Machine-learning estimates, not calculations

With estimated r²SCAN+rVV10, we obtain for Pm-3m VRh3(100) on P-3m1 SnS2(0001) (remark: this method failed a lab check: work of separation) a work of separation of 3.34 J/m². Calculations on tetragonal V$_3$B$_2$(100) on a cubic LuMg(100) substrate with estimated r²SCAN+rVV10 yield a work of separation of 3.67 J/m². With estimated r²SCAN+rVV10, we obtain for Ti(0001) on ReB$_2$(11$\bar{2}$0) (remark: this method has passed no lab check, and failed one on pairs that react) a work of separation of 6.07 J/m². With estimated r²SCAN+rVV10, we obtain for orthorhombic SrCO$_3$(100) on a hexagonal Na$_3$P(0001) substrate a work of separation of 0.79 J/m². Calculations on cubic La(100) on an α-SrTa$_2$O$_6$(100) substrate with estimated r²SCAN+rVV10 (remark: this method failed a lab check: work of separation) yield a work of separation of 1.59 J/m². Calculations on Fm-3m Th(111) on Immm V3B4(110) with estimated r²SCAN+rVV10 yield a work of separation of 3.67 J/m². With estimated r²SCAN+rVV10, we obtain for orthorhombic CaAg(010) on a cubic Ir(110) substrate a work of separation of 3 J/m². With estimated r²SCAN+rVV10, we obtain for cubic KZnF$_3$(110) on a monoclinic Bi$_2$In$_4$S$_9$(001) substrate a work of separation of 0.76 J/m². Calculations on hexagonal WC(11$\bar{2}$0) on a cubic SrPd$_2$(110) substrate with estimated r²SCAN+rVV10 yield a work of separation of 3.1 J/m². Calculations on rhombohedral PdCoO$_2$(01$\bar{1}$2) on a rhombohedral perovskite CsGeI$_3$(11$\bar{2}$0) substrate with estimated r²SCAN+rVV10 (remark: this method failed a lab check: work of separation) yield a work of separation of 0.52 J/m². With estimated r²SCAN+rVV10, we obtain for Ir(001) on RhSi(110) (remark: this method has passed no lab check, and failed one on pairs that react) a work of separation of 4.43 J/m². With estimated r²SCAN+rVV10, we obtain for wurtzite-stannite Cu$_2$MgSiS$_4$(010) on a stannite-type Ag$_2$ZnSnS$_4$(110) substrate a work of separation of 0.51 J/m².